Machine-learning estimates, not calculations

formula & theory & remark & work of separation [J/m²] \\
\hline
P4₂/mnm IrO₂ (100) deposited on P2/c YTaO₄ (010) & estimated r²SCAN+rVV10 & this method failed a lab check: work of separation & 2 \\
P6₃/mmc Sm (0001) deposited on C2/c SrAl₄O₇ (100) & estimated r²SCAN+rVV10 & this method failed a lab check: work of separation & 1.27 \\
Li(110) on Li2CO3(001) (zabuyelite structure) & estimated r²SCAN+rVV10 & this method failed a lab check: a work of adhesion's change between two substrates & 0.59 \\
P63/mmc Nb2GaC(0001) on Pm-3m HoTl(100) & estimated r²SCAN+rVV10 & - & 3.5 \\
Im3̄m Ta (100) deposited on P6₃/mmc Tm (101̄0) & estimated r²SCAN+rVV10 & - & 3.14 \\
Pm-3m HoTl(110) on Pnma Nb2C(100) & estimated r²SCAN+rVV10 & - & 3.11 \\
Im3̄m Li (110) deposited on I4₁/amd YVO₄ (110) & estimated r²SCAN+rVV10 & this method failed a lab check: work of separation & 1.26 \\
Pm3̄m HoTl (110) deposited on Fm3̄m ZrB₁₂ (110) & estimated r²SCAN+rVV10 & - & 3.17 \\